Predictions of a model fitted to DFT for possibly hypothetical materials (not first-principles results):

| Crystal | Symmetry | Case | Theory | Remark | Result |
|---|---|---|---|---|---|
| a-SiO₂/a-HfO₂ (oxide layer: 75% Li + 25% Ba) | - | - | ML-r2SCAN meta-GGA | a learned potential made the glass; this method failed a lab check; the HfO2 is largely crystalline | Vth shift -1.066 V |
| MnCd2 | P21/c | - | ML-r2SCAN+rVV10 | - | plasma energy ħω_p 3.60 eV |
| Bi3Ru on amorphous SiO2 | - | - | ML-r2SCAN meta-GGA | a learned potential made the glass | unrelaxed work of separation 0.04 J/m² |
| orthorhombic Sr₂GeS₄ | #62 | - | ML-r2SCAN and r2SCAN+rVV10 | - | ion-clamped dielectric constant 4.10 |
| hexagonal Ti₆BGa₂ | #189 | - | ML-r2SCAN meta-GGA | - | incompressibility 132 GPa |
| Ti3Ag2 | P4/mbm | - | ML-r2SCAN meta-GGA | - | average linear thermal expansion coefficient at 300 K 11.6 ×10⁻⁶ K⁻¹ |
| a-Al₀.₅₆Y₀.₄₄O₁.₅ | - | - | ML-r2SCAN with HSE06's shift | a learned potential made the glass; this method failed a lab check | estimated Tauc bandgap Eg 5.69 eV |
| orthorhombic NaIn₃Se₃ | #58 | - | ML-HSE06 hybrid DFT | - | ion-clamped dielectric constant 8.3 |
| a-Zr₀.₄₁Hf₀.₂₄Y₀.₂₂Al₀.₁₃O₁.₈₂ | - | - | ML-r2SCAN+rVV10 | a learned potential made the glass | modulus of elasticity 137 GPa |
| hexagonal LiGd₂OsO₆ | #186 | - | ML-r2SCAN meta-GGA | - | modulus of rigidity 60 GPa |
| film of tetragonal NbPd₃(001) on polar orthorhombic ZrO₂(110) | - | - | ML-r2SCAN+rVV10 with HSE06 band edges | this method failed a lab check | φBn 1.38 eV |
| InAs/Al₀.₉₃₇₅Ga₀.₀₆₂₅As₀.₆₂₅Sb₀.₃₇₅ (substrate: InP(001)) | - | - | ML-HSE06+SOC | this method failed a lab check | valence band step from Al₀.₉₃₇₅Ga₀.₀₆₂₅As₀.₆₂₅Sb₀.₃₇₅ to InAs 0.19 eV |
| monoclinic Ni₂PtS₆ | #12 | - | ML-r2SCAN and r2SCAN+rVV10 | - | static dielectric constant ε0 18.7 |
| orthorhombic ceria | #29 | V_{O} migration, ion charge: -2, path: the easiest | ML-r2SCAN on a learned potential's paths | - | migration energy barrier 0.50 eV |
| trigonal Dy₅Ni₅Rh₄O₂₄ | #164 | - | ML-r2SCAN meta-GGA | - | E_f -1.91 eV atom⁻¹ |
| SiGe (93.75% Ge)/SiGe (12.5% Ge) (substrate: Sn(001)) | - | - | ML-HSE06+SOC | this method failed a lab check | valence band step from Si₀.₈₇₅Ge₀.₁₂₅ to Si₀.₀₆₂₅Ge₀.₉₃₇₅ 0.37 eV |